# ML estimates for possibly hypothetical materials (not calculations)

We ran ML-r²SCAN+rVV10 on La3Ge2Te6 (I4/mmm) and found that its plasma frequency is 3.56 eV.
When V2Cd2HgGe3O14 (Pnnn, no. 48) (at 300 kelvin) is calculated with ML-r²SCAN, the isotopically pure lattice thermal conductivity is 1.18 W/(m K).
When a (001)-oriented SmScS3 surface (Pnma, no. 62) is calculated with ML-RPBE, the adsorption energy of H by RPBE is 0.92 eV.
We ran ML-r²SCAN+rVV10 on La2Ti2Ga (C2/c, no. 15) and found that its bulk modulus is 55 GPa.